Predictions of a model fitted to DFT for possibly hypothetical materials:

With ML-HSE06, we obtain for Na7Ag7Pb2I12F12 [C2] a predicted energy band gap of 0.3 eV.

With ML-HSE06, we obtain for monoclinic In4N2O17Sn2Zr2 [Cm, no. 8] an electronic dielectric constant of 3.8.